These calculated values have been blurred a little, so none is exact.

[approximate hybrid DFT (HSE06)] The transition level above valence band (+2/+1) for a pair made of Mg at the Si position and Na at an interstitial site in alpha-quartz silicon(IV) oxide (P3₂21) (remark: the host may rearrange around Mg_Si–Na_i(+2); the host may rearrange around Mg_Si–Na_i(+1)) is about 0.21 eV.
With approximate PBE0, the transition level above valence band (+3/+1) for Al on Ga's site next to N on O's site in β-Ga2O3 (C2/m) (remark: Al_Ga–N_O(+3) has rearranged away from the named sites) is 1.06 eV.
At the approximate DFT (r2SCAN) level, the transition level above valence band (-1/-3) for a pair made of a Si antisite on the Hf site and H at an interstitial site in hafnium(IV) silicate (I4₁/amd) (remark: some electrons of Si_Hf–H_i(-3) may be the host's own) is about 6.21 eV.
Our approximate PBE0 estimate of the transition level above valence band (+5/+3) for a pair made of C at the O position and Sc at the Zr position in monoclinic zirconium(IV) oxide (P2₁/c) (remark: C_O–Sc_Zr(+3) has rearranged away from the named sites) is about 2.6 eV.
In this work, the transition level above valence band (-1/-2) for a pair made of O at an interstitial site and O at an interstitial site in beta-trisilicon tetranitride (P6₃/m) (remark: O_i–O_i can rearrange into a lower defect) at the approximate hybrid DFT (HSE06) level is 2.73 eV.
